According to ML-DFT (r2SCAN), the (110) face of silica (SiO2) in I4/m, tetragonal has an ionization potential (IP) of 8.26 eV.
At the ML-DFT (r2SCAN) level, the (001) face of K2Cd3Te4 in Ibam, orthorhombic shows an ionization potential (IP) of 3.60 eV.
At the ML-DFT (r2SCAN) level, the (10-10) face of Mn5Si3O13 in P63/m, hexagonal shows an ionization potential (IP) of 6.15 eV.
At the ML-DFT (r2SCAN) level, the (10-11) surface of GaTaN2 in P63/mmc shows an ionization potential (IP) of 4.22 eV.